These calculated values have been blurred a little, so none is exact

[approximate HSE] cubic diamond (carbon), V(C)-V(C) pair: association energy (Fermi energy at the conduction band edge, isolated defects minus complex) = 1.94 eV